| Formula | Functional | n-type Schottky barrier [eV] |
|---|---|---|
| Ta(110)/SrSnO3(001) | ML-r2SCAN+rVV10 with HSE06 band edges | -0.20 |
| Sn(100)/Sb2O3(100) | ML-r2SCAN+rVV10 with HSE06 band edges | 1.25 |
| Ru(0001)/Ta2O5(110) | ML-r2SCAN+rVV10 with HSE06 band edges | 1.81 |
| NiAl(110)/ZrSiO4(101) | ML-r2SCAN+rVV10 with HSE06 band edges | 2.48 |